Rough figures, taken from calculations and perturbed at random

wurtzite GaN (P63mc), nearest-neighbor pair of a H_i interstitial and Sc on the Ga site
functional: approximate HSE06
binding energy when E_F lies at the conduction band's bottom: 0.85 eV